{"formula": "Ag6Y6Bi", "sg": "Immm", "xc": "ML-DFT (r2SCAN)", "absorption of a small sphere in water (400 to 700 nm) [μm²/μm³]": 22.3}
{"formula": "Au2SrYSe4", "sg": "P2/m", "xc": "ML-r²SCAN+rVV10", "absorption of a small sphere in water (400 to 700 nm) [μm²/μm³]": 6.83}
{"formula": "MnRu2Rh5", "sg": "Fmm2", "xc": "ML-DFT (r2SCAN)", "absorption of a small sphere in water (400 to 700 nm) [μm²/μm³]": 7.01}
{"formula": "SrMg₁₁Al", "sg": "#12", "xc": "ML-DFT (r2SCAN)", "absorption of a small sphere in water (400 to 700 nm) [μm²/μm³]": 8.17}
{"formula": "Ca₃La₂₂Y₂Al₇Ga₂", "sg": "#166", "xc": "ML-DFT (r2SCAN)", "absorption of a small sphere in water (400 to 700 nm) [μm²/μm³]": 17.5}
{"formula": "NaPd₂O₂F₆", "sg": "#12", "xc": "ML-DFT (r2SCAN)", "absorption of a small sphere in water (400 to 700 nm) [μm²/μm³]": 7.96}
{"formula": "YSiAl", "sg": "#189", "xc": "ML-DFT (r2SCAN)", "absorption of a small sphere in water (400 to 700 nm) [μm²/μm³]": 11.9}
{"formula": "Mn₂Co₄AlSi", "sg": "#123", "xc": "ML-DFT (r2SCAN)", "absorption of a small sphere in water (400 to 700 nm) [μm²/μm³]": 7.47}
{"formula": "SrIr2Al4", "sg": "Cmmm", "xc": "ML-DFT (r2SCAN)", "absorption of a small sphere in water (400 to 700 nm) [μm²/μm³]": 22.2}
{"formula": "Mg₄FeTa₃N₈", "sg": "#166", "xc": "ML-DFT (r2SCAN)", "absorption of a small sphere in water (400 to 700 nm) [μm²/μm³]": 5.60}
{"formula": "SrGa₂InGe", "sg": "#44", "xc": "ML-DFT (r2SCAN)", "absorption of a small sphere in water (400 to 700 nm) [μm²/μm³]": 10.5}
{"formula": "Ge₆ZnPt", "sg": "#166", "xc": "ML-DFT (r2SCAN)", "absorption of a small sphere in water (400 to 700 nm) [μm²/μm³]": 9.00}
{"formula": "TiCu₆Al", "sg": "#123", "xc": "ML-DFT (r2SCAN)", "absorption of a small sphere in water (400 to 700 nm) [μm²/μm³]": 13.6}
{"formula": "Li₃Mn₃V₂Cu₁₃Ru₃", "sg": "#36", "xc": "ML-DFT (r2SCAN)", "absorption of a small sphere in water (400 to 700 nm) [μm²/μm³]": 12.7}
{"formula": "Ru₄Hf₃B₂", "sg": "#123", "xc": "ML-DFT (r2SCAN)", "absorption of a small sphere in water (400 to 700 nm) [μm²/μm³]": 7.95}
{"formula": "SnGe₄SeS₂", "sg": "#38", "xc": "ML-r²SCAN+rVV10", "absorption of a small sphere in water (400 to 700 nm) [μm²/μm³]": 8.45}
{"formula": "La₄Zr₂Ga₆Ag₁₈Sb₃", "sg": "#164", "xc": "ML-DFT (r2SCAN)", "absorption of a small sphere in water (400 to 700 nm) [μm²/μm³]": 17.8}
{"formula": "Ce2Hf4MgCu4Ir", "sg": "I4/mmm", "xc": "ML-DFT (r2SCAN)", "absorption of a small sphere in water (400 to 700 nm) [μm²/μm³]": 17.4}
{"formula": "Ni₂HfAl", "sg": "#194", "xc": "ML-DFT (r2SCAN)", "absorption of a small sphere in water (400 to 700 nm) [μm²/μm³]": 13.8}
{"formula": "La2Rh2Pb", "sg": "P4/mbm", "xc": "ML-DFT (r2SCAN)", "absorption of a small sphere in water (400 to 700 nm) [μm²/μm³]": 14.1}
{"formula": "ZrTa₆MnFe₄", "sg": "#65", "xc": "ML-DFT (r2SCAN)", "absorption of a small sphere in water (400 to 700 nm) [μm²/μm³]": 10.0}
{"formula": "Y₃ZrAu₂", "sg": "#99", "xc": "ML-DFT (r2SCAN)", "absorption of a small sphere in water (400 to 700 nm) [μm²/μm³]": 22.6}
{"formula": "Ba₅AuP", "sg": "#11", "xc": "ML-r²SCAN+rVV10", "absorption of a small sphere in water (400 to 700 nm) [μm²/μm³]": 28.7}
{"formula": "Sc8CSe3O3", "sg": "R-3m", "xc": "ML-DFT (r2SCAN)", "absorption of a small sphere in water (400 to 700 nm) [μm²/μm³]": 28.3}